Task: estimate the ML-hybrid DFT (HSE06) result for a (100) slab of Sr5Si8O21 (C2/c) (from the bulk band edges).
Answer: ionisation energy 7.80 eV

Q: What does ML-DFT (r2SCAN) give for W3Cr3Mn4N10 (C2/m)?
A: The formation energy per atom is -0.62 eV per atom.

Q: What does ML-r2SCAN+rVV10 give for glassy hafnium-antimony-tellurium-selenium (42 at.% Hf, 9 at.% Sb, 22 at.% Te and 27 at.% Se) (remark: a learned potential made the glass)?
A: The mass density ρ_m is 8.96 g/cm3.

Task: estimate the ML-DFT (r2SCAN) result for ordered CaAl0.5Ga0.5B3O7 (P2_1) (remark: without LO-TO splitting).
Answer: highest optical phonon frequency at Γ 1404 1/cm

Task: estimate the ML-hybrid DFT (HSE06) result for RaCu4VO17Nb4 (P42_12).
Answer: ion-clamped dielectric constant 5.21

Task: estimate the ML-hybrid DFT (HSE06) result for the (10-11) surface of Zn2AuInO4 (R3m) (from the bulk band edges).
Answer: ionisation energy 5.53 eV

Q: What does ML-DFT (r2SCAN) give for La8Ge (I4/mmm)?
A: The unscreened plasma frequency is 3.12 eV.

Task: estimate the ML-DFT (r2SCAN) result for Sr2RhRuO8 (P1) (at 300 K).
Answer: isotopically pure lattice thermal conductivity 2.45 W/(m·K)

Q: What does ML-HSE06 + SOC give for the junction between AlSb0.4375As0.5625 and In0.1875Al0.8125As0.3125Sb0.6875, coherently strained to (001)-oriented AlAs0.4375Sb0.5625 (remark: this method failed a lab check)?
A: The E_v(first layer) - E_v(second layer) is -0.35 eV.

Q: What does an ML model of a learned potential give for glassy Al-La-Y-Si-O (cation ratio Al:La:Y:Si = 64:17:10:9)?
A: The ρ_mass is 3.83 g/cm3.

Task: estimate the ML-r2SCAN+rVV10 result for amorphous Hf91Ga9 oxide (remark: a learned potential made the glass).
Answer: energy of formation -3.60 eV per atom

Q: What does ML-DFT (r2SCAN) give for the VB2/InGaP2(001) interface?
A: The interface energy is 1.46 J m⁻².